Cu2Mo3O8 (space group #2) by ML-r2SCAN+U → vibrational Helmholtz free energy at 200 K 56.5 meV per atom
GeV4Te4Se4 (space group #216) by ML-r2SCAN → vibrational Helmholtz free energy at 200 K 3.0 meV per atom
Rb2O (space group R-3m) by ML-r2SCAN+rVV10 → vibrational Helmholtz free energy at 200 K -10.6 meV per atom
Li2SnI6 (space group Fm-3m) by ML-r2SCAN+rVV10 → vibrational Helmholtz free energy at 200 K -24.9 meV per atom
BaLiGdThTl4Se7 (space group Cmcm) by ML-r2SCAN+rVV10 → vibrational Helmholtz free energy at 200 K -24.3 meV per atom
Sr2ZnSb2 (space group Ibam) by ML-r2SCAN+rVV10 → vibrational Helmholtz free energy at 200 K -16.1 meV per atom
AuScS2 (space group #160) by ML-r2SCAN → vibrational Helmholtz free energy at 200 K 8.1 meV per atom
Sr3Al(BO3)3 (space group C2/c) by ML-r2SCAN → vibrational Helmholtz free energy at 200 K 84.1 meV per atom
zinc indium selenide (space group #111) by ML-r2SCAN+rVV10 → vibrational Helmholtz free energy at 200 K -4.9 meV per atom
RbSbO3 (space group R3m) by ML-r2SCAN → vibrational Helmholtz free energy at 200 K 46.5 meV per atom
Sc2SnSe (space group #166) by ML-r2SCAN → vibrational Helmholtz free energy at 200 K 4.6 meV per atom
CaTa2O3(VO4)2 (space group #15) by ML-r2SCAN → vibrational Helmholtz free energy at 200 K 60.7 meV per atom